Estimates, from a fitted model

For each compound: ML-estimated energy of formation [eV/atom]; ML-estimated bulk modulus [GPa]; ML-estimated Debye temperature θ_D [kelvin]; ML-estimated melting point [K]
sodium hexachloropalladate(IV) -1.25, 17.8, 190, 600
CoNa6O6W -1.81, 58, 369, 1200
SrRu$_{2}$ 0.11, 121, 217, 1500
Na$_{2}$Ga$_{2}$GeO$_{6}$ -2.14, 67, 408, 1400
Ta$_{0.8}$Nb$_{0.2}$N$_{1.02}$ -1.26, 347, 557, 3100
CrH$_{2}$Br$_{2}$O (#62) -1.05, 15.2, 197, 610
EuSn -0.81, 39.1, 196, 1500
NaEuF$_{4}$ -3.81, 66, 336, 1200
K$_{3}$In$_{2}$SbP$_{2}$ -0.46, 24.4, 195, 990
SrOs$_{2}$ 0.13, 156, 207, 2000
YNiSb3 -0.64, 87, 253, 1300
MgScNiOF$_{5}$ -3.38, 104, 535, 1600
phosphorus pentasulfide -0.24, 10.4, 210, 550
Co$_{2}$NdGa -0.39, 93, 276, 1400
SrCe$_{0.9}$Y$_{0.1}$O$_{2.975}$ -3.53, 112, 406, 2200
Sb1.8As0.2 (R3m) -0.06, 40.9, 203, 790